Source of all values: a machine-learned model estimating the named method's output, not calculations or measurements. Some random noise has been added.

For reference, the estimated HSE06 binding energy for a pair of adjacent defects in tetragonal SrTiO3 comprising the Ni_Ti substitutional defect and B at a site normally held by Ti (remark: all defects neutral) is 0.1 eV.
Going by estimated HSE06, the defect-pair binding energy (all species neutral, positive for attraction) for a complex of one N atom in place of a host Te atom and the N interstitial at nearest-neighbour separation in zinc-blende CdTe should be about 3.0 eV.
The estimated HSE06 value of the complex binding energy (sum of the two neutral formation energies minus that of the neutral pair) for the product of the Cu_i defect falling into a vacancy left by a missing Zn atom in ZnS (F-43m) is 5.1 eV.
Within estimated HSE06, the association energy (energy released on pairing, with all species neutral) for bixbyite Y2O3 containing the Sb_Y substitutional defect and an interstitial Ru atom as nearest neighbours comes to about 2.31 eV.
Using estimated HSE06, we find that the binding energy (neutral pair relative to its separate neutral parts, positive if bound) for a single F atom replacing O with the Sb-on-O substitution as its nearest neighbour in La2O3 (P-3m1) is about 3.1 eV.
The estimated HSE06 prediction for the pair dissociation energy (energy needed to split the neutral pair into isolated neutral defects) of interstitial F immediately neighbouring one Cr atom in an interstitial position in InP is 1.4 eV.
This section concerns an extra Ti atom on the monolayer directly beside Y at a site normally held by W in monolayer WS2, whose binding energy (energy released when two neutral defects form a neutral pair) in estimated HSE06 is 2.15 eV.
For substitutional H on the Se site paired with an interstitial Cu atom at nearest-neighbour distance in zinc-blende ZnSe, we find the estimated HSE06 pair dissociation energy (energy needed to split the neutral pair into isolated neutral defects) to be 1.77 eV.
Q: What is the estimated HSE06 defect-pair binding energy for rutile SnO2 with an extra B atom between lattice sites sitting right next to the Ba_Sn substitutional defect (remark: all defects neutral)? A: 4.6 eV.
For reference, the estimated HSE06 pair stabilization energy (energy saved by combining two neutral defects into a neutral complex) for one Cr atom adsorbed on the sheet as a nearest neighbour of the Li-on-Te substitution in monolayer MoTe2 is 0.73 eV.
Modelling substitutional P on the O site and an interstitial Ag atom in adjacent positions in the Ga2O3 (C2/m) lattice with estimated HSE06, one finds that the neutral-state binding energy is 1.40 eV.
Checked the estimated HSE06 defect-pair binding energy (all species neutral, positive for attraction) for one Fe atom in an interstitial position with the Au interstitial as its nearest neighbour in AlAs and got 1.3 eV.
